Estimated by a model fitted to DFT

| Compound | Symmetry | Case | Theory | Remark | Result |
|---|---|---|---|---|---|
| monoclinic ZrO2 | P21/c | substitutional Mg on the Zr sublattice next to an extra, interstitial Fe atom | ML-predicted HSE06 | - | binding energy when E_F lies at the conduction band's bottom 0.28 eV |
| 4H-SiC | P63mc | F on C's site next to F on C's site | ML-estimated HSE06 | shallow levels aren't counted | +4/+2 charge-state transition energy above the VBM 0.7 eV |
| quartz (SiO2) | P3221 | Na_i defect adjacent to interstitial C | estimated HSE06 | shallow levels aren't counted | +2/+1 charge-state transition energy above the VBM 2.29 eV |
| zinc-blende InP | - | 1NN complex of a single As atom replacing In with the Sn_In substitutional defect | ML-predicted HSE06 | - | binding energy with pair and constituents neutral 0.14 eV |
| rhombohedral LaAlO3 | R-3c | N at an O site paired with Na substituting for La | ML-HSE06 | shallow levels aren't counted | transition level for +2/+1 relative to the VBM 0.97 eV |
| α-Al2O3 | - | complex of interstitial O and Na at an interstitial site at nearest-neighbour separation | ML-estimated HSE06 | - | defect-pair binding energy for Na_i(+1) + O_i(0) → Na_i–O_i(+1) 0.34 eV |
| wurtzite AlN | - | Zn_Al substitutional defect immediately neighbouring the O_i defect | ML-predicted HSE06 | - | binding energy (positive if they attract) (Zn_Al(-1) + O_i(0) → Zn_Al–O_i(-1)) 0.2 eV |
| monoclinic HfO2 | P21/c | As on Hf's site next to a vacancy of O | ML-estimated HSE06 | shallow levels aren't counted | transition level for +3/+1 relative to the VBM 2.54 eV |
| HfZrO4 | Pc | one Al atom in place of a host Hf atom in the first coordination shell of Se substituting for O, an ordered alloy | ML-predicted HSE06 | - | binding energy (positive if they attract) (Al_Hf(+1) + Se_O(+6) → Al_Hf–Se_O(+7)) 3.59 eV |
| Ge-I | - | C interstitial paired with interstitial H | ML-HSE06 | - | binding energy (attraction positive) for C_i(0) + H_i(+1) → C_i–H_i(+1) 1.91 eV |
| anatase (TiO2) | - | Zn on Ti's site next to interstitial Ti | ML-predicted HSE06 | shallow levels aren't counted | position of the +4/+2 level above the VBM 0.67 eV |
| α-quartz GeO2 | - | S_O substitution paired with Sn on the Ge site | ML-HSE06 | shallow levels aren't counted | energy of the +2/+1 transition below the conduction band bottom 4.12 eV |
| hexagonal GaN | - | interstitial Be next to interstitial H | surrogate HSE06 | - | fixed-charge binding energy for Be_i(+2) + H_i(+1) → Be_i–H_i(+3) -0.73 eV |
| β-Ga2O3 | - | Hf_Ga-Hf_Ga pair | ML-estimated HSE06 | - | binding energy (positive if they attract) (between neutral defects) -0.32 eV |
| Si2N2O | Cmc21 | Ge on Si's site next to O on N's site | surrogate HSE06 | - | complex binding energy for total charge +1 0.21 eV |
| Si-I | - | nearest-neighbor pair of S substituting for Si and a B atom occupying a Si site | ML-estimated HSE06 | - | complex binding energy with E_F at the conduction band's bottom 0.26 eV |
| wurtzite ZnO | - | complex of a V_O vacancy and an extra, interstitial Ni atom | estimated HSE06 | shallow levels aren't counted | +4/+3 level, VBM-referenced 0.1 eV |
| fluorite calcium difluoride | - | defect pair of Re on the Ca site and vanadium in an interstitial position | ML-predicted hybrid DFT (HSE06) | - | binding energy (positive if they attract) (Re_Ca(+2) + vanadium_i(+2) → Re_Ca–vanadium_i(+4)) -1.05 eV |
| SiGe, ordered as zinc blende (the real alloy is random) | - | vacancy of Ge next to interstitial K | surrogate HSE06 | - | neutral binding energy 1.72 eV |
| beta-Si3N4 | - | C on Si's site next to Lu on Si's site | ML-predicted HSE06 | - | binding energy (positive if they attract) (Fermi level at the valence band's top) 1.43 eV |
| bixbyite In2O3 | - | one Si atom in place of a host O atom immediately neighbouring the Ga-on-In substitution | ML-HSE06 | - | binding energy (positive if they attract) (between neutral defects) 0.93 eV |
| 2H-MoS2 | P63/mmc | Al_Mo-W_Mo complex | surrogate HSE06 | - | binding energy (positive if they attract) (Al_Mo(-1) + W_Mo(0) → Al_Mo–W_Mo(-1)) -0.12 eV |
| WS2 | P63/mmc | interstitial Sc atoms in the +3 charge state, bulk 2H | ML-r2SCAN | - | kinetic barrier to long-range diffusion 1.37 eV |
| ZnTe | F-43m | As migration by the vacancy mechanism, zinc-blende, on Te's site, paired with a vacancy of Te, charge +1 | ML-estimated r2SCAN | - | migration barrier 1.56 eV |